Surrogate-model predictions for materials that may not exist (not calculations)

We ran ML-r2SCAN+rVV10 with HSE06 band edges on cubic Laves phase ScNi2(110)/orthorhombic Sn2S3(101), fit 2 (remark: this method failed a lab check) and found that its n-SBH is 0.41 eV.